Estimated by a model fitted to DFT

Compound	Functional	Remark	Result
SrPd₅(0001)/Cr₃C(010) interface	ML-estimated r²SCAN+rVV10	-	ideal work of separation (W_sep) 5.2 J/m2
R-3m CuRhO2(10-14) on R-3m RbErO2(0001)	ML-estimated r²SCAN+rVV10	-	ideal work of separation (W_sep) 0.8 J/m2
SrTiO₃(110)/InS(010) interface	ML-estimated r²SCAN+rVV10	-	ideal work of separation (W_sep) 0.9 J/m2
NdSe(100)/PtTe₂(0001) interface	ML-estimated r²SCAN+rVV10	-	ideal work of separation (W_sep) 0.9 J/m2
ZrN(100)/CaMg₂Sb₂(0001) interface	ML-estimated r²SCAN+rVV10	this method failed a lab check: work of separation	ideal work of separation (W_sep) 1 J/m2
Pm-3m HfRu(110) on Pm-3m LuMg(100)	ML-estimated r²SCAN+rVV10	-	ideal work of separation (W_sep) 3.1 J/m2
Be(0001)/polar orthorhombic hafnia-type ZrO₂(100)	ML-estimated r²SCAN+rVV10	this method failed a lab check: a work of adhesion's change between two substrates	separation work 1.4 J/m2
Ni₃P(101)/SrAu₂O₄(110) interface	ML-estimated r²SCAN+rVV10	this method failed a lab check: work of separation	ideal work of separation (W_sep) 3.1 J/m2
AlSb(110)/CaAgAs(101̄0) interface	ML-estimated r²SCAN+rVV10	-	ideal work of separation (W_sep) 1.1 J/m2
Cu₂CdSiS₄(110)/LuPO₄(110) interface	ML-estimated r²SCAN+rVV10	-	ideal work of separation (W_sep) 0.6 J/m2
P42/nmc ZrO2(100) on Fm-3m Mg2Si(110)	ML-estimated r²SCAN+rVV10	-	ideal work of separation (W_sep) 1.6 J/m2
TaN(101̄1) [P6̄m2]/AgGaS₂(101) interface	ML-estimated r²SCAN+rVV10	this method failed a lab check: work of separation	ideal work of separation (W_sep) 2.8 J/m2
SnO(001)/ZnGa₂S₄(100) interface	ML-estimated r²SCAN+rVV10	-	ideal work of separation (W_sep) 0.3 J/m2
Pm-3m SrMg(111) on Fd-3m NdMg2(111)	ML-estimated r²SCAN+rVV10	-	ideal work of separation (W_sep) 1.7 J/m2
NiAl(110)/MoO₂(010)	ML-estimated r²SCAN+rVV10	this method has passed no lab check, and failed one on pairs that react	separation work 1.2 J/m2
La(111)/B-terminated MoB₂(0001)	ML-estimated r²SCAN+rVV10	this method has passed no lab check, and failed one on pairs that react	separation work 3.9 J/m2
Mo(100)/AgGaS₂(110) interface	ML-estimated r²SCAN+rVV10	this method failed a lab check: work of separation	ideal work of separation (W_sep) 2.9 J/m2
Na(110)/PtCoO₂(011̄2) interface	ML-estimated r²SCAN+rVV10	-	ideal work of separation (W_sep) 1.5 J/m2
CaZn₂As₂(101̄1)/Cu₃VS₄(110) interface	ML-estimated r²SCAN+rVV10	-	ideal work of separation (W_sep) 0.9 J/m2
HfRu(110)/Nb(111) interface	ML-estimated r²SCAN+rVV10	-	ideal work of separation (W_sep) 3.8 J/m2
NbAs₂(001)/Ni₃C(011̄2) interface	ML-estimated r²SCAN+rVV10	-	ideal work of separation (W_sep) 4.1 J/m2
Pnma HfSi(210) on Fm-3m Ar(100)	ML-estimated r²SCAN+rVV10	this method failed a lab check: work of separation	ideal work of separation (W_sep) 0.2 J/m2
LuPd(100)/Y₃TaO₇(010) interface	ML-estimated r²SCAN+rVV10	this method failed a lab check: work of separation	ideal work of separation (W_sep) 1.5 J/m2
Fe₂B(001)/Sc₄C₃(100) interface	ML-estimated r²SCAN+rVV10	this method failed a lab check: work of separation	ideal work of separation (W_sep) 3.1 J/m2
RuAl(110)/MnBi(101̄0) interface	ML-estimated r²SCAN+rVV10	-	ideal work of separation (W_sep) 2.4 J/m2
DyCl₃(001)/cubic SrZrO₃(100) interface	ML-estimated r²SCAN+rVV10	-	ideal work of separation (W_sep) 0.5 J/m2
Nb₃Ge(110)/VTc(110) interface	ML-estimated r²SCAN+rVV10	-	ideal work of separation (W_sep) 4.9 J/m2
CuS(0001)/LaTe(100) interface	ML-estimated r²SCAN+rVV10	-	ideal work of separation (W_sep) 2.2 J/m2
LiPd(101̄0)/Ru₂Si(100) interface	ML-estimated r²SCAN+rVV10	-	ideal work of separation (W_sep) 3.7 J/m2
Ag(111)/Ta₅Si₃(110) interface	ML-estimated r²SCAN+rVV10	-	ideal work of separation (W_sep) 2.8 J/m2
Pb₂ZrTiO₆(100) [perovskite (110)]/AlInN₂(100) [wurtzite (11-20)] interface	ML-estimated r²SCAN+rVV10	-	ideal work of separation (W_sep) 2.4 J/m2
P63/mmc VP(10-10) on I41/amd TbPO4(110)	ML-estimated r²SCAN+rVV10	this method failed a lab check: work of separation	ideal work of separation (W_sep) 0.6 J/m2